Estimated by a model fitted to DFT

{"compound": "zinc-blende ZnTe", "space_group": "F-43m", "system": "H_i diffusion, q = +1", "method": "surrogate r²SCAN", "migration barrier [eV]": 0.5}
{"compound": "rutile TiO2", "space_group": "P42/mnm", "system": "In_i diffusion, q = +1", "method": "ML-predicted r²SCAN", "migration barrier [eV]": 1.11}
{"compound": "corundum Al2O3", "space_group": "R-3c", "system": "Co_i diffusion, q = 0", "method": "ML-HSE06", "migration barrier [eV]": 1.69}
{"compound": "C", "space_group": "Fd-3m", "system": "Ag migration by the interstitial mechanism, diamond-cubic, charge +1", "method": "estimated HSE06", "migration barrier [eV]": 2.77}
{"compound": "zinc-blende GaAs", "space_group": "F-43m", "system": "Fe_i diffusion, q = +2", "method": "ML-estimated r²SCAN", "migration barrier [eV]": 0.57}
{"compound": "zinc-blende GaP", "space_group": "F-43m", "system": "vacancy-assisted diffusion of substitutional N on P sites, q = +3", "method": "ML-predicted r²SCAN", "migration barrier [eV]": 2.36}
{"compound": "ordered zinc-blende SiGe", "space_group": "F-43m", "system": "Nb_i diffusion, q = +2", "method": "ML-predicted r²SCAN", "migration barrier [eV]": 2.03}
{"compound": "fluorite-type CaF2", "space_group": "Fm-3m", "system": "Si_i diffusion, q = 0", "method": "ML-r²SCAN", "migration barrier [eV]": 0.82}
{"compound": "Sc2O3", "space_group": "Ia-3", "system": "Co migration by the interstitial mechanism, bixbyite, charge +3", "method": "ML-predicted r²SCAN", "migration barrier [eV]": 2.06}
{"compound": "rock-salt TaC", "space_group": "Fm-3m", "system": "vacancy-assisted diffusion of substitutional Hf on Ta sites", "method": "ML-estimated r²SCAN", "migration barrier [eV]": 5.08}
{"compound": "monoclinic HfO2", "space_group": "P21/c", "system": "N_i diffusion, q = +3", "method": "ML-r²SCAN", "migration barrier [eV]": 1.93}
{"compound": "zircon-type ZrSiO4", "space_group": "I41/amd", "system": "Ta_i diffusion, q = +3", "method": "ML-HSE06", "migration barrier [eV]": 1.03}
{"compound": "β-Ga2O3", "space_group": "C2/m", "system": "B_i diffusion, q = +1", "method": "surrogate r²SCAN", "migration barrier [eV]": 1.4}
{"compound": "garnet Y3Al5O12", "space_group": "Ia-3d", "system": "vacancy-assisted diffusion of substitutional I on O sites, q = +3", "method": "surrogate HSE06", "migration barrier [eV]": 2.42}